Machine-learning estimates, not calculations

[ML-HSE06] alpha-quartz SiO2, Mg at a site normally held by Si with one As atom in place of a host O atom as its nearest neighbour (remark: shallow levels aren't counted): transition level above valence band (-2/-3) = 6.12 eV
[ML-predicted HSE06] HfO2 (Pca21), complex of lutetium substituting for hafnium and an extra, interstitial oxygen atom (remark: shallow levels aren't counted): transition level above valence band (-1/-3) = 2.47 eV
[ML-HSE06] wurtzite GaN, Sb on Ga's site next to interstitial C (remark: shallow levels aren't counted): position of the +4/+3 level above the VBM = 0.25 eV
[ML-predicted HSE06] c-In2O3, Al on In's site next to interstitial Cu (remark: shallow levels aren't counted): ε(+3/+2) above the valence band maximum = 0.23 eV
[ML-predicted HSE06] alpha-Al2O3 (R-3c), complex of Ga substituting for Al and substitutional As on the O site at nearest-neighbour separation (remark: shallow levels aren't counted): transition level above valence band (0/-1) = 3.55 eV